- InNiIr2 [Pmm2]: ML-r2SCAN vibrational Helmholtz free energy at 200 K 1.9 meV atom⁻¹